Surrogate-model predictions

At the surrogate r²SCAN+rVV10 level, a tetragonal Ta₅Ge₃(110)/brownmillerite-type Ca₂Al₂O₅(010) junction (remark: this method failed a lab check: work of separation) shows a work of separation of 2.41 J/m². At the surrogate r²SCAN+rVV10 level, a tetragonal CdAs₂(110)/hexagonal InN(101̄0) junction shows a work of separation of 1.14 J/m². According to surrogate r²SCAN+rVV10, a scheelite CaWO₄(001)/pyrochlore La₂Sn₂O₇(100) junction has a work of separation of 0.85 J/m². According to surrogate r²SCAN+rVV10, a β-W(100)/tetragonal ZrO₂(001) junction (remark: this method failed a lab check: work of separation) has a work of separation of 2.78 J/m². At the surrogate r²SCAN+rVV10 level, a rhombohedral Ba₃As₂O₈(0001)/rhombohedral Ba₃Nb₂O₈(0001) junction shows a work of separation of 1.47 J/m². At the surrogate r²SCAN+rVV10 level, P63/mmc Sr(10-11) on Pm-3n Mo3Ga(110) shows a work of separation of 2.43 J/m². According to surrogate r²SCAN+rVV10, an anti-ThCr2Si2-type Gd₂BiO₂(101)/orthorhombic PdGe(111) junction has a work of separation of 1.46 J/m². At the surrogate r²SCAN+rVV10 level, Fm-3m Rh(111) on Cmcm CaSO4(010) (remark: this method failed a lab check: work of separation) shows a work of separation of 0.45 J/m². According to surrogate r²SCAN+rVV10, a fcc Cu(111)/tetragonal Ba₂OTe(001) junction (remark: this method failed a lab check: work of separation) has a work of separation of 0.77 J/m². At the surrogate r²SCAN+rVV10 level, Pnma SrSnO3(010) on I4mm Pb2ZrTiO6(110) [perovskite (100)] shows a work of separation of 2.82 J/m². At the surrogate r²SCAN+rVV10 level, P63mc Ru7B3(10-10) on P63/m AcCl3(10-10) (remark: this method failed a lab check: work of separation) shows a work of separation of 0.99 J/m². At the surrogate r²SCAN+rVV10 level, a hexagonal LaZn₅(112̄1)/cubic LuPd(100) junction shows a work of separation of 2.75 J/m². According to surrogate r²SCAN+rVV10, an orthorhombic IrSi(010)/hcp Er(101̄1) junction has a work of separation of 4.02 J/m². At the surrogate r²SCAN+rVV10 level, an orthorhombic Zr₂Se(100)/orthorhombic IrSi(011) junction shows a work of separation of 2.22 J/m². At the surrogate r²SCAN+rVV10 level, a hexagonal Zr₅Si₃(0001)/NiAs-type RhTe(101̄1) junction shows a work of separation of 3.81 J/m². According to surrogate r²SCAN+rVV10, Pm-3m TbMg(111) on Pm-3m VRh3(110) has a work of separation of 4.06 J/m². At the surrogate r²SCAN+rVV10 level, Ibam Ti6Ge5(011) on Cmce Ga(001) shows a work of separation of 2.49 J/m². At the surrogate r²SCAN+rVV10 level, Rh(001) bonded to MgWO₄(010) (wolframite type) (remark: this method failed a lab check: a work of adhesion's change between two substrates) shows a work of separation of 0.98 J/m². According to surrogate r²SCAN+rVV10, Au(111) on Si-ended Ti3SiC2(0001) (312 MAX structure) (remark: this method has passed no lab check, and failed one on pairs that react) has a work of separation of 2.84 J/m². According to surrogate r²SCAN+rVV10, R-3m BaSiF6(10-10) on I4/mcm Ba3SiO5(001) has a work of separation of 0.79 J/m². According to surrogate r²SCAN+rVV10, R-3m Ti5Al2C3(0001) on P6222 NbSi2(0001) has a work of separation of 4.45 J/m². At the surrogate r²SCAN+rVV10 level, a body-centered tetragonal In(101)/rhombohedral MoS₂(0001) junction (remark: this method failed a lab check: work of separation) shows a work of separation of 0.47 J/m². According to surrogate r²SCAN+rVV10, a WC-type ZrTe(112̄0)/tetragonal TiAl₃(001) junction has a work of separation of 2.37 J/m². At the surrogate r²SCAN+rVV10 level, a monoclinic HfTe₃(001)/L12 CuAu₃(110) junction shows a work of separation of 1.25 J/m².